Surrogate-model predictions

ML-estimated HSE06 hybrid DFT predicts that the Fe-K pair (Fe_i–K_i) in sinoite (Si2N2O) (remark: shallow levels aren't counted) has a (2+/1+) double donor level below the conduction band of 4.14 eV.